Machine-learning estimates for real and hypothetical materials.

SrZnF4(101) on MgO(100) was studied in ML-r2SCAN+rVV10, where its shortest nearest-neighbour distance across the interface equals 1.98 Å.

Within ML-r2SCAN with spin–orbit coupling, NaCa(SO4)F (C2/c) is found to have a magnitude of the conduction-band spin splitting of 0.0 meV.

AuB2W2 (P4/mbm) was studied in ML-DFT (r2SCAN), where its free-carrier plasma energy without interband screening equals 4.80 eV.

Within ML-r2SCAN+rVV10, CaGeS4Zn (P21/m) is found to have a longitudinal sound velocity v_L of 4.54 km/s.

Within ML-DFT (r2SCAN), Al2Co3Ga (P4/mmm) is found to have an imaginary part of the dielectric constant due to interband transitions at 3 eV of 9.4.

Within ML-r2SCAN+rVV10 shifted to the HSE06 gap, Ac2LiNaO2Te2 (P4/nmm) is found to have an index of refraction at 589 nm of 2.44.

Au4K5Rh (C2/m) was studied in ML-DFT (r2SCAN), where its B equals 20 GPa.

Within ML-DFT (r2SCAN), Ba4Na10Si7GeO18 (C2/m) is found to have a density-of-states mass m_d* for holes of 3.80 m_0.

Ga2Ge6Ir9Se5Zn3 (C2) was studied in ML-r2SCAN+rVV10, where its Debye characteristic temperature equals 293 K.

Within ML-r2SCAN with spin–orbit coupling, CCdFO3Rb (P-6c2) is found to have a hole-band spin splitting of 0.03 meV.

AlAuIn (F-43m) was studied in ML-DFT (LDA), where its ρ_calc equals 9.4 g/cm^3.

Ge2IrLiSr (I4/mmm) was studied in ML-DFT (r2SCAN), where its elastic modulus c44 equals 52.4 GPa.

Within ML-r2SCAN with HSE06's shift, amorphous Te48La43Zr6B3 oxide (remark: a learned potential made the glass; this method failed a lab check) is found to have an index of refraction at 633 nm of 2.042.

BaCo2OTe2 (P4/mmm) was studied in ML-DFT (r2SCAN), where its elastic modulus (E) equals 78 GPa.

Within ML-DFT (r2SCAN), ordered CuGa0.5Al0.5 (Pmmn) is found to have a Fermi velocity v_F (rms) of 9.7 ×10⁵ m/s.

GeSc3Se2 (Immm) was studied in ML-DFT (r2SCAN), where its reflectivity (550 nm) equals 38.0 %.

Within ML-DFT (r2SCAN), Cu4Nb3P4 (Immm) is found to have a volume-normalized absorption cross section of a small nanosphere in water (700–1350 nm) of 5.37 μm²/μm³.

BaSnCuZn2 (Imm2) was studied in ML-DFT (r2SCAN), where its lowest plasmon excitation energy equals 11.2 eV.

Within ML-hybrid DFT (HSE06), SnPH13C10O11 (P3) is found to have an estimated minimum direct band gap of 4.88 eV.

CuRu5Ti6 (Immm) was studied in ML-DFT (r2SCAN), where its lightness in the CIE L*a*b* color space equals 79.2.

Within ML-DFT (r2SCAN), Ba2Hf2O12Si3 (P213) is found to have a Frohlich constant for electrons of 3.08.

PdRh10Ru14Te50 (P3m1) was studied in ML-r2SCAN+rVV10 (remark: probably metallic, and in good metals electrons carry most of the heat), where its lower limit of lattice thermal conductivity equals 0.530 W m⁻¹ K⁻¹.

Within ML-DFT (r2SCAN), B10RuY2 (Pbam) is found to have an electronic density of states at the Fermi level N(E_F) of 0.110 per eV per atom.

Co2Cs2O12W3 (P213) was studied in ML-r2SCAN+U, where its universal anisotropic index equals 0.166.